# Learned estimates of DFT results for real and hypothetical materials

We ran ML-r2SCAN+rVV10 with HSE06 band edges on Hf (10-11) on an YNiSb (110) substrate (remark: this method failed a lab check) and found that its electron Schottky barrier is 0.12 eV.
We ran ML-r2SCAN+rVV10 with HSE06 band edges on YGe3 (010) on an InSb (100) substrate (remark: this method failed a lab check) and found that its electron Schottky barrier is -0.14 eV.
We ran ML-r2SCAN+rVV10 with HSE06 band edges on MgAu (110) on a ScVO4 (110) substrate (remark: this method failed a lab check) and found that its electron Schottky barrier is 0.32 eV.
We ran ML-r2SCAN+rVV10 with HSE06 band edges on La2BiO2 (103) on a Ca2AsI (0001) substrate (remark: this method failed a lab check) and found that its electron Schottky barrier is 0.67 eV.